Every entry in this file is a machine-learned estimate of what the listed functional would return, not a calculated or measured result. Some random noise has been added.

Turning to Cd(0001) deposited over F at a dose of 6.2e14 cm^-2 on HfO2(110) (polar orthorhombic hafnia structure) (remark: this method failed a lab check: a work of adhesion's change between two substrates), the ML-r2SCAN+rVV10 work of separation (relaxed separated slabs minus the joined interface, per unit area, with the impurity on its preferred side) amounts to 2.1 J/m2.
The neutral-interstitial binding energy for the Li_i defect added to a vacancy whose nearest neighbours include one As in Ge (Fd-3m), according to ML-HSE06, is 2.04 eV.
At the ML-HSE06 level, the defect binding energy (pair and separate parts all uncharged, positive means bound) for substitutional Ba on the Si site and a single Ca atom replacing Ge side by side in SiGe, ordered as zinc blende (the real alloy is random) is 2.9 eV.
The ML-HSE06 value of the pair binding energy (energy of the isolated neutral defects minus that of the neutral pair) for a single Al interstitial adjacent to one Sc atom in an interstitial position in zinc-blende ZnTe is 0.7 eV.
For NiAl(110) on Co2Si-type Ni2Si(210) with 1.1e15 atoms/cm² of B between them (remark: not checked against measurements), the work of separation (relaxed, with the impurity staying on whichever surface gives the lower energy) at the ML-r2SCAN level of theory is 2.90 J/m2.
